Machine-learning estimates, not calculations

Calculations on the nearest-neighbour pair of Sb substituting for Zn and C on the Zn sublattice in zinc-blende ZnSe with ML-HSE06 (remark: shallow levels aren't counted) yield a ε(0/-1) referenced to the valence band edge of 1.83 eV.
With ML-HSE06, we obtain for the Li_Si-Nb_Si complex in alpha-quartz SiO2 in P3221 a pair binding energy at total charge +1 of 1.67 eV.
Calculations on the first-neighbour pair formed by a single P atom replacing Si and a single Be atom replacing C in 4H-SiC in P63mc with ML-HSE06 yield a Fermi-level-dependent binding energy at the conduction band's bottom of 1.96 eV.
Calculations on Sc on Y's site next to interstitial Na in bixbyite Y2O3 with surrogate HSE06 yield a reaction energy gain for Sc_Y(-1) + Na_i(0) → Sc_Y–Na_i(-1) of 0.48 eV.
Calculations on substitutional N on the O site next to Ti occupying one Ge site in argutite (GeO2) with ML-predicted HSE06 (remark: shallow levels aren't counted) yield a depth of the 0/-1 level below the CBM of 1.57 eV.
Calculations on the Al_Si-O_i complex in β-Si3N4 with ML-estimated HSE06 yield an energy gain upon Al_Si(0) + O_i(+1) → Al_Si–O_i(+1) of 0.81 eV.
Calculations on an interstitial Li atom and substitutional Lu on the Ti site side by side in anatase TiO2 with estimated HSE06 yield a binding energy (positive if they attract) (Lu_Ti(0) + Li_i(+1) → Lu_Ti–Li_i(+1)) of 0 eV.
Calculations on C at a site normally held by O directly beside the Mo_Ga substitutional defect in β-Ga2O3 with ML-estimated HSE06 (remark: shallow levels aren't counted) yield a (+6/+5) level measured from the valence band maximum of 1.28 eV.
Calculations on a complex of Sr substituting for In and Se on the O sublattice at nearest-neighbour separation in InGaZnO4 in P2/m (an ordered alloy) with ML-HSE06 yield a binding energy with pair and constituents neutral of 0.98 eV.
With ML-predicted HSE06, we obtain for P on Te's site next to Zn on Cd's site in zinc-blende CdTe (remark: shallow levels aren't counted) a +1/-1 charge-state transition energy above the VBM of 0.2 eV.
Calculations on W on Hf's site next to W on Hf's site in monoclinic HfO2 with surrogate HSE06 (remark: shallow levels aren't counted) yield a location of ε(-2/-3) above the valence band edge of 5.51 eV.
Calculations on an extra, interstitial Ni atom beside N replacing a Ge atom in diamond-cubic Ge with surrogate HSE06 yield a binding energy (positive if they attract) (between neutral defects) of 0.56 eV.
Calculations on the Ta_Ca-N_i pair in CaF2 in Fm-3m with ML-predicted HSE06 (remark: shallow levels aren't counted) yield a (-1/-2) level measured from the valence band maximum of 8.86 eV.
Calculations on the Fe_Zr substitutional defect with substitutional F on the O site as its nearest neighbour in monoclinic ZrO2 with ML-estimated HSE06 (remark: shallow levels aren't counted) yield a 0/-1 level, VBM-referenced of 3.04 eV.
With ML-HSE06, we obtain for Te on As's site next to interstitial F in zinc-blende GaAs a defect-pair binding energy for Te_As(+1) + F_i(-1) → Te_As–F_i(0) of 0.44 eV.
Calculations on Fe on B's site next to Y on B's site in cubic BAs in F-43m with surrogate HSE06 yield a binding energy, neutral complex from neutral partners of 0.3 eV.
With ML-estimated HSE06, we obtain for a single C atom replacing O with C at a site normally held by La as its nearest neighbour in hexagonal La2O3 a pair binding energy for a Fermi level at the conduction band's bottom of 0.15 eV.
With ML-predicted HSE06, we obtain for Br_i^+1 in ZnTe (zinc-blende) a migration barrier of 0.93 eV.
With ML-predicted HSE06, we obtain for the Mo_Ti-C_i complex in tetragonal SrTiO3 an energy released by the reaction Mo_Ti(+1) + C_i(0) → Mo_Ti–C_i(+1) of 0.39 eV.
Calculations on interstitial vanadium diffusion in ordered Si<sub>0.5</sub>Ge<sub>0.5</sub> in F-43m, no. 216 (ordered zinc-blende, q=+1) with ML-r2SCAN yield a migration barrier of 1.07 eV.
Calculations on a complex of Si replacing a La atom and Y on the La site in rhombohedral LaAlO3 with ML-estimated HSE06 yield an energy gain upon Si_La(+1) + Y_La(0) → Si_La–Y_La(+1) of 0.17 eV.
Calculations on the O vacancy paired with an extra, interstitial Co atom in theta-Al2O3 in C2/m with surrogate HSE06 (remark: shallow levels aren't counted) yield a E_C − ε(+4/+3) of 5.13 eV.
Calculations on P on Hf's site next to a vacancy of O in HfZrO4 in Pc (an ordered alloy) with surrogate HSE06 yield a reaction energy gain for P_Hf(-3) + v_O(0) → P_Hf–v_O(-3) of 1.33 eV.
With ML-predicted HSE06, we obtain for substitutional Li on the Ga sublattice paired with a N_Ga substitution in wurtzite GaN (remark: shallow levels aren't counted) a ε(-1/-2) referenced to the valence band edge of 2.74 eV.
Calculations on Cl on S's site next to interstitial vanadium (V, which isn't a vacancy) in 2H-MoS2 in P63/mmc with surrogate HSE06 (remark: shallow levels aren't counted) yield a (+/0) charge transition level above the VBM of 0.96 eV.
With ML-estimated HSE06, we obtain for the W-on-Sn substitution in the first coordination shell of a single Si atom replacing O in rutile SnO2 (remark: shallow levels aren't counted) a thermodynamic +6/+4 level above the valence band of 0.9 eV.
With ML-predicted HSE06, we obtain for the Au_C-Li_i pair in diamond a pair binding energy for a Fermi level at mid-gap of 3.41 eV.
Calculations on the Te_Si substitutional defect as a nearest neighbour of the Cu_i defect in silicon with ML-estimated HSE06 yield a Fermi-level-dependent binding energy at mid-gap of -0.02 eV.
Calculations on Cu on Zn's site next to Zr on Zn's site in wurtzite ZnO with ML-predicted HSE06 yield a Fermi-level-dependent binding energy at the valence band's top of -0.05 eV.
With ML-estimated HSE06, we obtain for a lanthanum atom occupying an aluminum site next to an arsenic vacancy in zinc-blende AlAs in F-43m (remark: shallow levels aren't counted) a thermodynamic charge transition level (0/-1) from the valence band of 1.3 eV.
Calculations on an O atom occupying a P site beside Ge in place of one Ga atom in cubic GaP with ML-estimated HSE06 yield a binding energy (Fermi level at the conduction band's bottom) of 1.29 eV.
With estimated HSE06, we obtain for the nearest-neighbour pair of the Li_Al substitutional defect and the Na-on-Al substitution in w-AlN (remark: shallow levels aren't counted) a 0/-1 thermodynamic level below the CBM of 4.02 eV.